Estimated by a model fitted to DFT

| Formula | Method | Remark | Result |
|---|---|---|---|
| I4/mcm Hf2Ge(112) on F-43m BeSe(110) | surrogate r²SCAN+rVV10 | this method failed a lab check: work of separation | work of separation (WoS) 1.5 J/m^2 |
| chromium (110)/lanthanum hexaboride (111) | surrogate r²SCAN+rVV10 | this method has passed no lab check, and failed one on pairs that react | interfacial cleavage energy 3.1 J/m^2 |
| platinum monogermanide (001) on top of TaRu (110) | surrogate r²SCAN+rVV10 | - | work of separation (WoS) 3.6 J/m^2 |
| Cu$_{2}$SnTe$_{3}$ (010) on top of rhodium (110) | surrogate r²SCAN+rVV10 | - | work of separation (WoS) 2.5 J/m^2 |